{"formula": "Ca2La6Ag5Sn2Au2", "sg": "Cmmm", "xc": "ML-r2SCAN meta-GGA", "predicted band gap [eV]": 0.0}
{"formula": "Co2Zn2La4Ac", "sg": "C2/m", "xc": "ML-r2SCAN meta-GGA", "predicted band gap [eV]": 0.0}
{"formula": "Zn2AgMg3", "sg": "Cmmm", "xc": "ML-r2SCAN meta-GGA", "predicted band gap [eV]": 0.0}
{"formula": "CaAl4InCo4SnPt", "sg": "P1", "xc": "ML-r2SCAN meta-GGA", "predicted band gap [eV]": 0.0}